Surrogate-model predictions

estimated r2SCAN+rVV10 predicts that Pm3̄n V₃Si(100) on top of Fd3̄m ScNi₂(100) has an interfacial work of separation of 4.82 J m-2.
estimated r2SCAN+rVV10 predicts that I4̄2m Ag₂BaGeS₄(001) on top of P4₁2₁2 SiO₂(001) has an interfacial work of separation of 1.6 J m-2.
estimated r2SCAN+rVV10 gives Fm3̄m ThN(100) on top of Cmc2₁ K₂Se₃(010) (remark: this method failed a lab check: work of separation) an interfacial work of separation of 2.6 J m-2.
estimated r2SCAN+rVV10 predicts that P2₁3 PdGa(111) on top of Pm3̄n Mo₃Si(111) has an interfacial work of separation of 4.19 J m-2.